Calculated results with some random noise added

approximate HSE06 predicts that C in place of one O atom paired with Lu replacing a Hf atom in monoclinic HfO2 has a complex binding energy for total charge +3 of 1.43 eV.